# Estimates from a network trained on simulations for known or invented materials

We ran ML-r²SCAN with HSE06 band edges on the ZnO(000-1)/Ti5Si3 interface (remark: this method failed a lab check) and found that its p-type SBH is 2.4 eV.
We ran ML-r2SCAN meta-GGA on a neutral vacant O site (VO) in silver niobate (AgNbO3) (R-3) (O-rich) and found that its formation energy without structural relaxation is 5.1 eV.
When the In0.375Al0.625As0.625P0.375/ZnSe interface, strained to Ge (110) is calculated with ML-HSE06 + spin-orbit coupling, the predicted bandgap of ZnSe is 2.4 eV.
When cadmium monochloride (CdCl) (P-3m1) is calculated with ML-r²SCAN+rVV10, the electron eff. mass (ab plane) is 0.4 mₑ.